| crystal | space group | system | functional | remark | result |
|---|---|---|---|---|---|
| non-crystalline Hf–La–Ti–O (14.5 at.% Hf, 12.8 at.% La, 8.2 at.% Ti and 64.5 at.% O) | - | - | ML-r2SCAN+rVV10 | a learned potential made the glass | energy of formation from the elements -3.7 eV atom⁻¹ |
| Y5Cu4Ga | P4/mmm | - | ML-r²SCAN | - | enthalpy of formation -0.3 eV atom⁻¹ |
| sodium potassium niobium selenide (Na2KNbSe4) | P21/c | - | ML-HSEsol | - | enthalpy of formation -1.2 eV atom⁻¹ |
| NiAl(110) on CaF2(110) (fluorite structure) | - | - | ML-r2SCAN+rVV10 | this method failed a lab check | work of interfacial separation per unit area 0.6 J/m^2 |
| C5H10N2O7As2 | P-1 | - | ML-r2SCAN+rVV10 | - | mh* 11 m₀ |
| BeInAsSe | R3m | As on Se's site, in the growth that favours it most | ML-r2SCAN+rVV10 with HSE06 band edges | further charges may be stable | formation energy for EF in the middle of the band gap -0.3 eV |
| non-crystalline SiC2N0.704 (mass density 3.011 g cm⁻³) | - | - | ML-r2SCAN+rVV10 | a learned potential made the glass | energy of formation from the elements 0.0 eV atom⁻¹ |
| Ir3Pt5Ag3 | I41md | (001) surface | ML-PBEsol | - | surface energy σ 1.3 J/m^2 |
| Imma MgB7(011) on R-3m SrZrN2(10-14) | - | - | ML-r2SCAN+rVV10 with HSE06 band edges | - | barrier height for holes going from MgB7 to SrZrN2 0.3 eV |
| aluminum titanium nitride (AlTi4N3) | P63/m | - | ML-r²SCAN | - | Drude plasma frequency calculated with r2SCAN 1.9 eV |
| EuIn2CoAgPd2 | Cmcm | - | ML-r²SCAN | - | unscreened plasma frequency 3.3 eV |
| La2SbTe | R-3m | - | ML-LDA | - | compression modulus 63 GPa |
| sodium palladium silicide (NaPd4Si4) | I4/m | - | ML-r²SCAN | - | compression modulus 112 GPa |
| Co3Zr on amorphous HfO2 with 7 O/nm² between them | - | - | ML-r²SCAN | a learned potential made the glass | work of separation W_sep without relaxation 3.5 J/m^2 |
| MoSe2 monolayer/Td-WTe2 | - | - | ML-r2SCAN+rVV10 | - | ideal work of separation (unrelaxed) 0.3 J/m^2 |
| bismuth selenide (BiSe2) | C2/m | iron dopant on a selenium site, in the growth regime where the defect forms most readily | ML-r2SCAN+rVV10 with HSE06 band edges | further charges may be stable | formation energy for EF in the middle of the band gap 2.0 eV |
| crystalline V3MoN4 gate electrode on a-ZrO2 | - | - | ML-r²SCAN | a learned potential made the glass; this method failed a lab check | Φm,eff 3.8 eV |
| Ta(110) [Im-3m]/InAs(110) [F-43m] | - | - | ML-r2SCAN+rVV10 with HSE06 band edges | this method failed a lab check | n-SBH -0.5 eV |
| strontium calcium uranium oxide (SrCa7U8O32) | Cm | - | ML-r²SCAN | - | static dielectric constant 19 |
| hafnium tantalum oxide (HfTa2O7) | Pna21 | - | ML-r2SCAN+rVV10 | - | me* 1.2 m₀ |
| non-crystalline GeAsSeS (atomic ratio Ge:As:Se:S = 3:28:46:23) | - | - | ML-r²SCAN | a learned potential made the glass | low-frequency dielectric constant 9 |
| ZnWCr | I4mm | - | ML-r²SCAN | - | unscreened plasma frequency 2.8 eV |
| SrAgScTe3 | Cmcm | (100) surface, from the bulk band edges | ML-r²SCAN | - | valence band maximum below the vacuum level 4.5 eV |
| zinc beryllium oxide (ZnBe7O8) | P-42m | - | ML-r²SCAN | - | average lattice thermal conductivity κL at room temperature without isotope scattering (Boltzmann transport equation, r2SCAN) 69 W/mK |